Approximate values: calculated results with some random noise added.

What does approximate DFT-HSE06 give for the migration barrier for 3D diffusion of interstitial Be (Be_i) diffusion in Y2O3 (Ia-3, bixbyite, 2+ charge state)? 2.0 eV.
Applied to P4_2/m La2Pd2O5 (110)/C2/c SrAl4O7 (100), approximate r2SCAN+rVV10 gives the W_sep as about 1.59 J/m^2.
With the approximate DFT-r2SCAN functional, the lowest obtained energy ΔE_min at 4.16 Å defect spacing and charge +2, measured from the closest-pair configuration for the F-Ge pair (FO–GeAl) in sapphire (Al2O3) works out to -0.11 eV.
The approximate DFT-r2SCAN prediction for the work of adhesion W_ad for rigid separation of Mn3In/a-SiO2 (remark: a learned potential made the glass) is 0.45 J/m^2.
The approximate HSE06 with spin–orbit coupling prediction for the valence band offset of AlAs with respect to In0.25Ga0.75As0.6875P0.3125 of the AlAs/In0.25Ga0.75As0.6875P0.3125 heterojunction, coherently strained to (110)-oriented GaAs is -0.45 eV.
Approximate DFT-HSE06 (0/+) defect level below the bottom of the conduction band for a Ba dopant on a Hf site (BaHf) in monoclinic HfO2 (remark: the host may rearrange around Ba_Hf(+1); a lower state of Ba_Hf(+1) may be missing; the host may rearrange around Ba_Hf(0)): 5.2 eV.
The approximate DFT-r2SCAN functional places the upper-bound estimate of the three-dimensional migration energy barrier for Be migration by the interstitial mechanism in SnO (P4/nmm, tetragonal, charge +2) at 2.13 eV.
In the approximate DFT-r2SCAN description of the N-S pair (NC–SC) in 4H-SiC (P6_3mc), the (+/2+) defect level above the top of the valence band is 1.70 eV.
